hexagonal Ni1 P1 Pd1 (P-62m) was studied in ML-DFT-r2SCAN, where its ω<sub>p</sub> equals 4.05 eV. Within ML-DFT-r2SCAN, trigonal As3 P2 Sc8 Se5 (P312) is found to have an ω<sub>p</sub> of 2.45 eV. Within ML-DFT-r2SCAN, monoclinic Co1 La1 V1 (C2/m) is found to have an ω<sub>p</sub> of 2.75 eV. Within ML-DFT-r2SCAN, orthorhombic Al1 Ga1 Mg1 (Pnma) is found to have an ω<sub>p</sub> of 5.38 eV. monoclinic Ag5 S7 Si2 (Cc) was studied in ML-DFT-r2SCAN, where its ω<sub>p</sub> equals 1.11 eV. Sc3ReSi3 (Pnma) was studied in ML-DFT-r2SCAN, where its ω<sub>p</sub> equals 1.64 eV. Within ML-DFT-r2SCAN, tetragonal Ho4 Ni1 Pt7 Th28 (I4/m) is found to have an ω<sub>p</sub> of 2.29 eV. ThMg34B70 (P6/m) was studied in ML-DFT-r2SCAN, where its ω<sub>p</sub> equals 2.61 eV. Within ML-DFT-r2SCAN, tetragonal Ir2 Li1 Ta1 (I4/mmm) is found to have an ω<sub>p</sub> of 2.76 eV. orthorhombic Ca6 Ga1 Zn5 (Cmmm) was studied in ML-DFT-r2SCAN, where its ω<sub>p</sub> equals 4.94 eV. tetragonal Ba1 Cu9 Zn4 (I4/mcm) was studied in ML-DFT-r2SCAN, where its ω<sub>p</sub> equals 4.75 eV. tetragonal Ga4 La2 Ni1 Si3 (P-4m2) was studied in ML-DFT-r2SCAN, where its ω<sub>p</sub> equals 3.94 eV. Within ML-r2SCAN, from the Fermi surface, Ca3Cd2Ga9 (Immm) is found to have a ⟨ħω_p⟩ of 4.52 eV. Within ML-DFT-r2SCAN, N2YSb4Sn3 (C2/m) is found to have an ω<sub>p</sub> of 3.61 eV. Within ML-DFT-r2SCAN, BiMg2Au8 (C2/m) is found to have an ω<sub>p</sub> of 5.10 eV. Within ML-DFT-r2SCAN, orthorhombic La1 Ru5 Zr4 (Immm) is found to have an ω<sub>p</sub> of 4.27 eV. Within ML-DFT-r2SCAN, orthorhombic As1 Hf7 P7 Zr10 (Pnnm) is found to have an ω<sub>p</sub> of 2.22 eV. ErP (Fm-3m) was studied in ML-r2SCAN+rVV10, where its ω<sub>p</sub> equals 2.09 eV. Within ML-DFT-r2SCAN, hexagonal In1 N2 Th3 (P6<sub>3</sub>/mmc) is found to have an ω<sub>p</sub> of 3.19 eV. Within ML-DFT-r2SCAN, orthorhombic Ni3 Ti3 Zn2 (Immm) is found to have an ω<sub>p</sub> of 3.03 eV. Within ML-DFT-r2SCAN, tetragonal Ir1 Pd2 Zn1 (I4/mmm) is found to have an ω<sub>p</sub> of 4.60 eV. Within ML-DFT-r2SCAN, Sc5Ni4Ir (Immm) is found to have an ω<sub>p</sub> of 5.13 eV. Within ML-DFT-r2SCAN, tetragonal Mg5 Pd1 (P4/mmm) is found to have an ω<sub>p</sub> of 6.71 eV. Within ML-DFT-r2SCAN, Ca3PdZn3 (Imm2) is found to have an ω<sub>p</sub> of 4.37 eV.